1. a-SnGeOx (Sn:Ge = 82:18): ML-DFT-r2SCAN (remark: a learned potential made the glass) static dielectric constant 13.8
2. amorphous In60Hf18Ga13Si9 oxide: ML-DFT-r2SCAN (remark: a learned potential made the glass) static dielectric constant 15.1
3. a-S0.66Zr0.28Si0.06: ML-DFT-r2SCAN (remark: a learned potential made the glass) static dielectric constant 16.0
4. amorphous germanium boron zirconium oxynitride (Ge0.68B0.17Zr0.15O0.938N0.652): ML-DFT-r2SCAN (remark: a learned potential made the glass) static dielectric constant 10.6
5. a-Hf0.47Ti0.38Ta0.15O2.08: ML-DFT-r2SCAN (remark: a learned potential made the glass) static dielectric constant 22.2
6. amorphous 35.5Nb₂O₅–55.1HfO₂–9.4La₂O₃ (mol%): ML-DFT-r2SCAN (remark: a learned potential made the glass) static dielectric constant 21.1
7. a-Mg0.52Si0.48O1.48: ML-DFT-r2SCAN (remark: a learned potential made the glass) static dielectric constant 7.15
8. a-Si0.44Al0.36Na0.2O1.52: ML-DFT-r2SCAN (remark: a learned potential made the glass) static dielectric constant 5.78
9. a-Hf0.41Ta0.26Si0.23Zr0.1O2.13: ML-DFT-r2SCAN (remark: a learned potential made the glass) static dielectric constant 14.0
10. amorphous Bi38La32Ga30 oxide: ML-DFT-r2SCAN (remark: a learned potential made the glass) static dielectric constant 20.3
11. a-Ta0.78Al0.22Ox: ML-DFT-r2SCAN (remark: a learned potential made the glass) static dielectric constant 15.1
12. a-Zn0.64In0.2Hf0.11Ga0.05O1.24: ML-DFT-r2SCAN (remark: a learned potential made the glass) static dielectric constant 14.7
13. a-As0.59Se0.36Ge0.05: ML-DFT-r2SCAN (remark: a learned potential made the glass) static dielectric constant 12.3
14. a-Ca0.47Si0.32Nb0.14Ti0.07O1.6: ML-DFT-r2SCAN (remark: a learned potential made the glass) static dielectric constant 11.6
15. amorphous Hf43Lu33Sr17Si7 oxide: ML-DFT-r2SCAN (remark: a learned potential made the glass) static dielectric constant 15.1
16. amorphous zirconium silicon lutetium oxynitride (Zr0.5Si0.36Lu0.14O0.847N0.722): ML-DFT-r2SCAN (remark: a learned potential made the glass) static dielectric constant 18.7